Estimates for ideal, clean interfaces

Calculations on the P-3m1 silicon ditelluride (10-10)/Cmc21 molybdenum diphosphide (111) interface with ML-predicted r2SCAN+rVV10 yield a work of separation of 1.12 J/m².

With ML-predicted r2SCAN+rVV10, we obtain for the Fddd titanium disilicide (001)/Pm-3m YbPd(110) interface a work of separation of 2.49 J/m².

With ML-predicted r2SCAN+rVV10, we obtain for Pnnm Pd2B(110) on I4/m Ti5Se4(100) a work of separation of 1.12 J/m².

Calculations on the Fm-3m zirconium nitride (100)/P63/mcm Hf5Ge3(10-10) interface with ML-predicted r2SCAN+rVV10 yield a work of separation of 3.08 J/m².

Calculations on the Pm-3m SrTl(100)/Im-3m niobium(100) interface with ML-predicted r2SCAN+rVV10 yield a work of separation of 2.32 J/m².

With ML-predicted r2SCAN+rVV10, we obtain for Ce(001) on ZnF2(110) (rutile structure) (remark: this method failed a lab check: a work of adhesion's change between two substrates) a work of separation of 1.74 J/m².

Calculations on the P6/mmm vanadium diboride (10-12)/Cmc21 strontium pyroniobate (010) interface with ML-predicted r2SCAN+rVV10 (remark: this method failed a lab check: work of separation) yield a work of separation of 1.69 J/m².

Calculations on the Fd-3m PrPt2(110)/Fm-3m potassium telluride (110) interface with ML-predicted r2SCAN+rVV10 (remark: this method failed a lab check: work of separation) yield a work of separation of 0.96 J/m².

Calculations on P63/mcm Sc5Ge3(10-10) on Fm-3m Ca(100) with ML-predicted r2SCAN+rVV10 yield a work of separation of 1.63 J/m².

With ML-predicted r2SCAN+rVV10, we obtain for the Pm-3m VIr3(110)/Pm-3m TmTl(110) interface a work of separation of 4.3 J/m².

Calculations on the Fm-3m hafnium nitride (100)/Cmc21 disilicon dinitride oxide (110) interface with ML-predicted r2SCAN+rVV10 (remark: this method failed a lab check: work of separation) yield a work of separation of 2 J/m².

Calculations on the R-3m PdCoO2(0001)/Fm-3m potassium telluride (111) interface with ML-predicted r2SCAN+rVV10 (remark: this method failed a lab check: work of separation) yield a work of separation of 1.48 J/m².

Calculations on the P42/nmc zinc phosphide (100)/Fm-3m potassium selenide (110) interface with ML-predicted r2SCAN+rVV10 yield a work of separation of 0.78 J/m².

With ML-predicted r2SCAN+rVV10, we obtain for the Fm-3m argon(110)/P-3m1 Mg3Nb6O11(11-20) interface a work of separation of 0.26 J/m².

Calculations on the P63mc aluminum nitride (11-20)/I4/mmm barium orthoplumbate (110) interface with ML-predicted r2SCAN+rVV10 yield a work of separation of 2.03 J/m².

With ML-predicted r2SCAN+rVV10, we obtain for Pm-3m BaMoO3(100) on P21/c MoO2(010) a work of separation of 1.85 J/m².

Calculations on Ti(0001) on Pb-ended PbTiO3(100) (tetragonal perovskite structure) with ML-predicted r2SCAN+rVV10 (remark: this method failed a lab check: a work of adhesion's change between two substrates) yield a work of separation of 1.97 J/m².

With ML-predicted r2SCAN+rVV10, we obtain for the I4/mmm indium(001)/P6/mmm yttrium diboride (11-20) interface a work of separation of 2.07 J/m².

With ML-predicted r2SCAN+rVV10, we obtain for the Pnma dicobalt silicide (100)/Fm-3m aluminum(110) interface a work of separation of 4.63 J/m².

Calculations on the P3121 aluminum arsenate (01-12)/R-3m sodium bifluoride (01-12) interface with ML-predicted r2SCAN+rVV10 yield a work of separation of 0.79 J/m².

Calculations on the Pa-3 palladium diantimonide (110)/P63/mmc vanadium phosphide (10-10) interface with ML-predicted r2SCAN+rVV10 yield a work of separation of 1.88 J/m².

Calculations on calcium(001) on top of orthorhombic perovskite-structured calcium stannate (001) with ML-predicted r2SCAN+rVV10 (remark: this method failed a lab check: a work of adhesion's change between two substrates) yield a work of separation of 3.13 J/m².

Calculations on the Fddd titanium disilicide (010)/I-42m Ag2BaGeS4(110) interface with ML-predicted r2SCAN+rVV10 (remark: this method failed a lab check: work of separation) yield a work of separation of 1.33 J/m².

With ML-predicted r2SCAN+rVV10, we obtain for R-3 ZnPtF6(01-12) on Pbcm PbO(100) a work of separation of 0.49 J/m².